Calculated results with some random noise added

| Formula | Case | Method | Remark | Result |
|---|---|---|---|---|
| monoclinic HfO2 | point defect N_O | approximate HSE06 hybrid DFT | the host may rearrange around N_O(+6); N_O(+6) may not be converged; N_O(+5) may not be converged | (+6/+5) CTL above the VBM -0.09 eV |
| beta-Si3N4 | Mg_Si-O_i complex | approximate HSE06 hybrid DFT | Mg_Si–O_i can rearrange into a lower defect | pair binding energy (positive if bound) for (Mg_Si-O_i)′′ formed from Mg_Si′′ + O_i× 1.06 eV |